Surrogate-model predictions for materials that may not exist.

We ran ML-r²SCAN with HSE06 band edges on the BaGe6–GaAs(110) interface (remark: this method failed a lab check) and found that its ΦBn is 0.7 eV.